Approximate values: calculated results with some random noise added.

The metastable transition level below conduction band (0/-1) for a Mg-for-Hf substitution complexed with a Ti-for-Hf substitution in o-hafnia (Pca2_1) (remark: the host may rearrange around Mg_Hf–Ti_Hf(0)), according to approximate DFT-HSE06, is 4.45 eV.
Question: For a Be-for-Ga substitution complexed with a Be-for-Ga substitution in hexagonal gallium(III) nitride (remark: the host may rearrange around Be_Ga–Be_Ga(+1)), what is the metastable transition level below conduction band (+1/0) in approximate DFT-HSE06? Answer: about 2.4 eV.
This section concerns substitutional Si complexed with substitutional Sn in cubic diamond (carbon), whose metastable transition level below conduction band (0/-1) in approximate DFT-HSE06 is about 0.2 eV.
Applied to a C-for-O substitution complexed with a C-for-O substitution in α-aluminum oxide (R-3c) (remark: a level of C_O–C_O may be missing), approximate DFT-HSE06 gives the metastable transition level below conduction band (-2/-3) as 2.0 eV.
